Q: What does ML-r2SCAN+rVV10 give for Rh (111)/B-ended Ta2B (001) (remark: this method failed a lab check)?
A: The work of separation is 5.4 J/m².

Q: What does ML-r2SCAN+rVV10 with HSE06 band edges give for Pt3Sn (111)/LaScO3 (001)?
A: The electron barrier is 3.1 eV.